Surrogate-model predictions

hexagonal La2O3, Se(O) diffusing via V(O) in the +2 charge state | surrogate r2SCAN | migration barrier 1.73 eV
fcc Cu, Cu-vacancy-assisted migration of Cu-site vanadium | estimated r2SCAN | migration barrier 0.73 eV
SiC (P63mc), In migration by the vacancy mechanism, 4H, on Si's site, paired with a vacancy of Si, charge -1 | surrogate r2SCAN | migration energy 4.92 eV
WSe2, Ni_i carrying total charge +1, bulk 2H | estimated r2SCAN | long-range migration barrier 0.87 eV